A fitted model's guesses (not first-principles results)

ML-r2SCAN+rVV10 run on C6H34B20N2O2 [P-1] finished: bulk elastic modulus = 11 GPa
ML-r2SCAN run on ScCo contact to CdSe (000-1) finished: interfacial energy = -0.6 J/m²
ML-HSE06 run on ReSn16Ca7O32 [No. 8] finished: predicted E_gap = 1.6 eV
ML-r2SCAN+rVV10 run on CdZn2Mn3Se6 [No. 122], at 300 K finished: κ_lat without phonon-isotope scattering = 7 W/m-K
ML-r2SCAN+rVV10 run on thorium disulfide(01-15) slab [No. 164], from the bulk band edges finished: IP = 6.3 eV
ML-r2SCAN run on Y2B4O9 [No. 2] finished: electronic contribution to the dielectric constant = 3.3
ML-r2SCAN run on La dissolved in Ti at 550 K finished: GB segregation free energy = -0.4 eV
an ML model of the study of adsorption in HSE06+D4 (starting from r2SCAN's structures) run on LaScCu10 [Pmmm], (114) surface finished: E_ads of OH (HSE06+D4) = -1.9 eV
ML-r2SCAN run on Al8HfCa3 [No. 160] finished: E_f = -0.3 eV atom⁻¹
ML-r2SCAN run on Pt8Ca2P [No. 217] finished: intraband plasma frequency = 3.3 eV
ML-r2SCAN with HSE06 band edges run on gallium oxide [No. 12], Fe_Ga center (remark: further charges may be stable) finished: (+/0) level relative to the valence band maximum = 1.2 eV
ML-r2SCAN run on Au4Ag3Al2Y7 [No. 19] finished: bulk elastic modulus = 81 GPa